Estimates for ideal, clean interfaces

Task: estimate the ML-r2SCAN+rVV10 result for Pm-3m ZrRh3(100) on a Pnnm PtGe2(110) substrate.
Answer: work of separation W_sep 3.85 J m⁻²

Q: What does ML-r2SCAN+rVV10 give for P-42_1c Pd4Se(100) on an I4_1/amd BaCu2O2(100) substrate (remark: this method failed a lab check: work of separation)?
A: The work of separation W_sep is 1.79 J m⁻².

Task: estimate the ML-r2SCAN+rVV10 result for R-3m KPrTe2(0001) on a R-3m LiRhO2(0001) substrate.
Answer: work of separation W_sep 0.9 J m⁻²

Q: What does ML-r2SCAN+rVV10 give for Fm-3m Cu(111) on a Pm-3m HoMg(110) substrate?
A: The work of separation W_sep is 2.83 J m⁻².